Properties predicted by machine learning for known or invented materials (not first-principles results).

Q: What does ML-r2SCAN with hybrid band edges give for the amorphous Be0.7La0.3O1.15/AlGaAs2 interface (remark: a learned potential made the glass; this method failed a lab check)?
A: The CBO (Be0.7La0.3O1.15 minus AlGaAs2) is 1.8 eV.

Task: estimate the ML-DFT (r2SCAN) result for Cu4MoO5(100) [P42_12, no. 90] (from the bulk band edges).
Answer: ionization energy 5.0 eV

Q: What does ML-r2SCAN+rVV10 give for BaTe2(101) with a CsF(110) overlayer (remark: this method failed a lab check)?
A: The work of separation W_sep is 0.5 J m-2.

Q: What does ML-DFT (r2SCAN) give for TiAl7 [I4/mmm, no. 139]?
A: The ΔH_f is -0.2 eV per atom.

Q: What does ML-r2SCAN+rVV10 with HSE06 band edges give for ZnAl2O4(111) grown on CaF2(110), coincidence cell 2?
A: The valence band offset E_v(ZnAl2O4) − E_v(CaF2) is 3.1 eV.

Task: estimate the ML-r2SCAN+rVV10 with HSE06 band edges result for Ir(111)/1L-phosphorene (remark: this method failed a lab check).
Answer: E_c − E_F at the interface 0.4 eV

Task: estimate the ML-DFT (r2SCAN) result for Hf6Ti12O(10-10) [R-3m, no. 166].
Answer: surface energy σ 2.0 J m-2

Q: What does ML-r2SCAN and r2SCAN+rVV10 give for BaSr2La3Ag3Te9 [Cmcm]?
A: The static dielectric constant is 16.

Task: estimate the ML-DFT (r2SCAN) result for La4Au5Ge2 [P2/m].
Answer: predicted bandgap 0.0 eV

Task: estimate the ML-r2SCAN+rVV10 with HSE06 band edges result for monolayer BiOCl on graphite (remark: this method failed a lab check).
Answer: E_c − E_F at the interface 0.0 eV

Task: estimate the ML-DFT (r2SCAN) result for a film of largely disordered LaPb on amorphous ZrO2, interfacial oxygen 4.5 nm⁻² (remark: a learned potential made the glass).
Answer: work of separation W_sep without relaxation 3.7 J m-2

Task: estimate the ML-DFT (r2SCAN) result for amorphous Mg54Al26Si16Sc4 oxide (remark: a learned potential made the glass).
Answer: formation energy per atom -3.0 eV per atom